Surrogate-model predictions

When Cr(110) bonded to KBr(110) (rock salt structure) is calculated with estimated r2SCAN+rVV10 (remark: this method failed a lab check: a work of adhesion's change between two substrates), the work of separation is 0.51 J m⁻².
We ran estimated r2SCAN+rVV10 on cubic Pd3Sn(100) on top of cubic ZrIr3(100) and found that its work of separation is 5.26 J m⁻².
We ran estimated r2SCAN+rVV10 on orthorhombic FeP2(101) on top of cubic SrO(100) and found that its work of separation is 0.86 J m⁻².
When Al3Sc(111) bonded to LiGaO2(100) (β-NaFeO2 structure) is calculated with estimated r2SCAN+rVV10 (remark: this method failed a lab check: a work of adhesion's change between two substrates), the work of separation is 2.36 J m⁻².